YHf₃N₅ in No. 8 by ML-HSE06 -> optical permittivity ε_opt 7.2
orthorhombic LaAsTe (001) with an AlB2-type yttrium disilicide (101̄0) overlayer by ML-r²SCAN+rVV10 with HSE06 band edges (remark: this method failed a lab check) -> n-type barrier height 0.1 eV
lanthanum (111) on top of magnesium tungstate (1̄11) by ML-r²SCAN+rVV10 (remark: this method failed a lab check) -> work of interfacial separation per unit area 2.2 J/m²
rhombohedral lanthanum aluminate (112̄0) with a cubic iron (110) overlayer by ML-r²SCAN+rVV10 with HSE06 band edges (remark: this method failed a lab check) -> n-type barrier height 1.2 eV
GaAs0.375P0.625/Si on Ge(110) by ML-HSE06 + SOC (remark: this method failed a lab check) -> conduction band offset ΔE_c (positive if lower in GaAs₀.₃₇₅P₀.₆₂₅) -0.6 eV
LaCu2P4 in Fddd, neutral P vacancy, P-rich by ML-r2SCAN -> energy of formation 1.1 eV
GaAsSb (87.5% Sb)/In₀.₅₆₂₅Al₀.₁₂₅Ga₀.₃₁₂₅As (substrate: InP(001)) by ML-HSE06 + SOC (remark: this method failed a lab check) -> valence band offset ΔE_v (positive if lower in In₀.₅₆₂₅Al₀.₁₂₅Ga₀.₃₁₂₅As) 0.8 eV
thallium (0001) on top of antimony trioxide (100) by ML-r²SCAN+rVV10 (remark: this method failed a lab check) -> work of interfacial separation per unit area 0.2 J/m²
In0.6875Ga0.3125As0.5P0.5/Cd0.3125Mg0.6875S0.0625Se0.9375 on InP(001) by ML-HSE06 + SOC (remark: this method failed a lab check) -> valence band offset ΔE_v (positive if lower in Cd₀.₃₁₂₅Mg₀.₆₈₇₅S₀.₀₆₂₅Se₀.₉₃₇₅) 1.2 eV
Rb₂Mg₃GeAs₄ in No. 21 by ML-DD-r²SCANH with spin-orbit coupling -> estimated VBM–CBM gap 1.5 eV
Cmcm KCuO2(010) on F-43m TiPtSn(100) by ML-r²SCAN+rVV10 with HSE06 band edges -> valence band offset ΔE_v (positive if lower in TiPtSn) -1.6 eV
amorphous Al67As33 oxide by ML-r2SCAN (remark: a learned potential made the glass) -> estimated band gap including tail states 3.7 eV